Estimates, from a fitted model

# ML-estimated incompressibility [GPa]; ML-estimated Debye characteristic temperature [K]
Nb3Sn7, 97, 252
TmPdPt, 159, 244
Be4Sn2O7(OH)2, 122, 608
LaSiClO3, 95, 409
Cd2Ge, 59, 231
Ca3Ti4PtO12, 170, 542
ZnN6, 19.2, 256
Ce4CdGe, 42.0, 176
As3N5, 55, 395
CeAs7Ni2, 99, 319
phosphorus trifluoride, 5.1, 160
CsCd2Te2, 20.8, 134
Li0.75Cu0.25Fe4Sb12, 90, 291
BaCe0.8Y0.2O2.925, 106, 372
HfTe0.6Cu0.1Se1.4, 42.4, 187
La2In0.05Al0.95Ni9, 132, 365
LiRu4Se8 (space group I4/m), 92, 248
SbN, 51, 305
Tb2Zr2S7, 85, 320
Y10Al3P, 57, 285
YbTa2YO8, 174, 434
NiSb3, 88, 239
In0.1Te0.9Pb, 37.8, 162
V2Si2C, 182, 685
V2GeO5 (space group Fddd), 156, 531
ScZr2Si2, 121, 471
Ba2SnTe4 (space group Cmce), 22.6, 139
Cr1.32Ga0.68O3, 213, 628
Gd0.9Sm0.1Cl3, 38.8, 223
MgMn2Fe9Pt3, 141, 327
Ir5Al2As, 261, 283
GeHg3SnSO10, 84, 254